Surrogate-model predictions

Calculations on interstitial K next to interstitial Ni in C (Fd-3m) with ML-predicted HSE06 hybrid DFT yield a binding energy of the complex (K_{i}⁺¹ + Ni_{i}⁻¹ + e⁻ ⇌ (K_{i}-Ni_{i})⁻¹, positive = bound) of 1.99 eV.

With ML-estimated HSE06 hybrid DFT, we obtain for the chromium interstitial next to fluorine at the oxygen position in β-gallium oxide (C2/m, monoclinic) a binding energy of the complex (Fermi level at the conduction band minimum, positive = bound) of 0.17 eV.

With ML-predicted HSE06 hybrid DFT, we obtain for an oxygen interstitial next to the lithium interstitial in monoclinic hafnium oxide a binding energy of the complex (Fermi level at the conduction band minimum, positive = bound) of 0.44 eV.

With ML-HSE06 hybrid DFT, we obtain for the lithium interstitial next to carbon at the aluminum position in alpha-alumina a binding energy of the complex (Fermi level at the conduction band minimum, positive = bound) of 4.29 eV.

With ML-estimated HSE06 hybrid DFT, we obtain for tantalum at the hafnium position next to rhenium at the hafnium position in HZO (HfZrO4) (Pc, monoclinic) (ordered alloy) a binding energy of the complex (Re_{Hf}⁻¹ + Ta_{Hf}⁰ ⇌ (Re_{Hf}-Ta_{Hf})⁻¹, positive = bound) of 0.37 eV.

Calculations on a substitutional palladium impurity next to a substitutional silver impurity in silicon (Si) with estimated HSE06 hybrid DFT yield a binding energy of the complex (Ag_{Si}⁰ + Pd_{Si}⁺¹ ⇌ (Ag_{Si}-Pd_{Si})⁺¹, positive = bound) of 1.55 eV.

Calculations on the fluorine interstitial next to magnesium at the silicon position in 4H-silicon carbide with ML-estimated HSE06 hybrid DFT yield a binding energy of the complex (Mg_{Si}⁻² + F_{i}⁺¹ ⇌ (Mg_{Si}-F_{i})⁻¹, positive = bound) of 2.17 eV.

Calculations on selenium at the arsenic position next to niobium at the gallium position in gallium arsenide (GaAs) with surrogate HSE06 hybrid DFT yield a binding energy of the complex (Nb_{Ga}⁺¹ + Se_{As}⁺¹ ⇌ (Nb_{Ga}-Se_{As})⁺², positive = bound) of -0.23 eV.

Calculations on Fe on Zr's site next to Nb on Zr's site in monoclinic ZrO2 (P21/c) with surrogate HSE06 hybrid DFT yield a binding energy of the complex (Fe_{Zr}⁻¹ + Nb_{Zr}⁺¹ ⇌ (Fe_{Zr}-Nb_{Zr})⁰, positive = bound) of 0.26 eV.

Calculations on lanthanum at the boron position next to boron on the nitrogen site in h-boron nitride (P63/mmc, hexagonal) with surrogate HSE06 hybrid DFT yield a binding energy of the complex (B_{N}⁰ + La_{B}⁺¹ ⇌ (B_{N}-La_{B})⁺¹, positive = bound) of 2.83 eV.

With surrogate HSE06 hybrid DFT, we obtain for the sodium interstitial next to boron at the gallium position in gallium phosphide (GaP) a binding energy of the complex (Fermi level at the valence band maximum, positive = bound) of -0.02 eV.

With estimated HSE06 hybrid DFT, we obtain for a silicon-site vacancy next to manganese at the silicon position in disilicon dinitride oxide (Si2N2O) (Cmc21, orthorhombic) a binding energy of the complex (Mn_{Si}⁰ + V_{Si}⁻² ⇌ (Mn_{Si}-V_{Si})⁻², positive = bound) of 1.34 eV.